Estimates, from a fitted model

ML-estimated enthalpy of formation from the elements [eV atom⁻¹]:
Cl3 Ga2 Na1 Te2 = -1.1
CsN = -0.19
Cs1 F10 Sm3 = -4.2
RbZr3InCl16 = -2.0
B3 Na5 = 0.06
Ge1 Zn2 = -0.04
Ce1 Ge2 O6 (space group C2/m, #12) = -2.5
Sb2 W1 = 0.06
GdSI = -2.1
Ni1 Pt1 S6 Y2 = -1.3
NbTi2 = -0.03
As1 B1 Na4 Sb2 Sr1 = -0.52
ReAl = -0.34
Ho4 O12 Sn3 = -3.0
Co2 In1 Mn1 = -0.10
As7 K3 (space group P21/c, #14) = -0.37
Ru3 Zr5 = -0.50
Br3 Rb1 = -1.1
ZrK = 0.17
BaC2O2 = -1.6
Fe7 Pd1 (space group I4/mmm, #139) = -0.01
Cu2 K1 Te2 = -0.49
Ag1 Cl4 Cs2 K1 = -1.9
Ca3 Zn4 = -0.28